Neural-network predictions for known or invented materials

ML-r2SCAN+U run on rhombohedral FeNa₃Te₂O₉ (space group R3̄m, No. 166) finished: hole mass = 1.95 m0
ML-r2SCAN+U run on LaGaH2O4 (space group P-4) finished: hole mass = 4.6 m0
ML-r2SCAN run on monoclinic ZnPrAs₅O₁₀ (space group P2₁/c, No. 14) finished: hole mass = 4.3 m0
ML-r2SCAN+U run on monoclinic AmPu₃CeCs₆Cl₂₁ (space group P2₁, No. 4) finished: hole mass = 47 m0
ML-r2SCAN+U run on CaLa3Mn4O10 (space group Pc) finished: hole mass = 1.48 m0
ML-r2SCAN+rVV10 run on Rb2MgSi2S6 (space group C2/m) finished: hole mass = 1.56 m0
ML-r2SCAN run on orthorhombic NbSr₅N₅ (space group Pbcm, No. 57) finished: hole mass = 5.7 m0
ML-r2SCAN run on K10Cd4O9 (space group P42/nmc) finished: hole mass = 12.9 m0